Output of a DFT surrogate (not first-principles results):

Crystal & Symmetry & Method & Double refraction at long wavelengths \\
\hline
Ca$_{3}$MoBr$_{8}$ & P4$_{2}$/mnm, No. 136 & ML-r2SCAN+U+rVV10 shifted to the HSE06 gap & 0.0243 \\